These calculated values have been blurred a little, so none is exact

| formula | space group | case | method | remark | result |
|---|---|---|---|---|---|
| ZrSiO4 | I41/amd | Pd migration by the interstitial mechanism, zircon-type, charge 0 | approximate r2SCAN | - | energy barrier for diffusion (excluding formation) (along [0 0 1]) 0 eV |
| Al2O3 | R-3c | Mo migration by the interstitial mechanism, corundum, charge +2, unpaired electrons: 2 | approximate r2SCAN | 1 of the search's elastic bands or relaxations gave no result, which could hide a lower path | migration barrier (along [0 0 1]) 3.75 eV |
| C | - | Zn atom at an interstitial site in the +2 charge state, diamond-cubic | approximate HSE06 | - | energy barrier for diffusion (excluding formation) (in all three dimensions) 0.88 eV |
| HfO2 | - | Si interstitial carrying total charge +4, polar orthorhombic | approximate r2SCAN | - | hopping barrier for long-range diffusion (along [0 0 1]) 1.79 eV |
| SiC | P63mc | interstitial Au diffusion, 4H, charge -1 | approximate r2SCAN | - | energy barrier for diffusion (excluding formation) (within the (0 0 1) plane) 1.84 eV |
| ZnSe | F-43m | Cl migration by the vacancy mechanism, zinc-blende, on Se's site, paired with a vacancy of Se, charge +3 | approximate r2SCAN | The guest and the vacancy have formal charges of one sign, so they may repel, and be kept together only by the definition | energy barrier for diffusion (excluding formation) (in all three dimensions) 1.44 eV |
| BeO | P63mc | mobile interstitial B with charge -1, wurtzite | approximate r2SCAN | - | migration barrier (within the (0 0 1) plane) 0.71 eV |
| W | Im-3m | Si on the W site paired with a W vacancy, bcc | approximate r2SCAN | - | activation energy for migration (in all three dimensions) 2.07 eV |